Estimated by a model fitted to DFT

We ran ML-predicted r2SCAN+rVV10 on A15 Nb3Au (100) deposited on cubic HfRu (110) and found that its ideal work of separation (W_sep) is 4.15 J m⁻². When β-YSF (10-10) deposited on rock-salt MgO (100) is calculated with ML-predicted r2SCAN+rVV10, the ideal work of separation (W_sep) is 0.51 J m⁻². When cubic AgBr (100) deposited on cubic SrF2 (111) is calculated with ML-predicted r2SCAN+rVV10, the ideal work of separation (W_sep) is 0.34 J m⁻². We ran ML-predicted r2SCAN+rVV10 on P6/mmm TaB2(10-12) on Pnma Ni2Ge(001) and found that its ideal work of separation (W_sep) is 4.32 J m⁻².